ML-r2SCAN+rVV10 predicts that Ba2In2As2P in C2/m has an absorption of a small sphere in water (400 to 700 nm) of 10 μm²/μm³.

ML-r²SCAN gives orthorhombic IrAg$_3$Zn$_2$ in Cmcm an interband ε2 (0.75 eV) of 49.

ML-r²SCAN gives Re2Ni9Ga in P4/mmm a bulk over shear modulus of 2.5.

ML-r2SCAN+rVV10 predicts that Cs2Zr3CoTe2S6 in C2/m (at 300 K) has a median lifetime (heat carriers) of 9 ps.

ML-r²SCAN predicts that Bi2MgZr2 in C2/m has an absorption of a small sphere in water (700 to 1350 nm) of 4.4 μm²/μm³.

ML-r²SCAN gives orthorhombic Nb$_2$Ir$_2$GaSb in Pbcn (at 300 kelvin) a median speed (heat carriers) of 2.3 km/s.

ML-r2SCAN+rVV10 with HSE06 band edges gives Ge$_{\mathrm{Cd}}$ in tetragonal Cd$_2$GeSe$_4$ in I$\bar{4}$ (in the growth limit that most favours this defect) (remark: further charges may be stable) a formation energy with Fermi level at valence band top (charge 0) of 1.0 eV.

ML-r2SCAN+SOC gives tetragonal LaPr$_2$Br$_3$O$_3$ in P4/nmm a valence spin splitting coefficient α of 0.000 eV Å.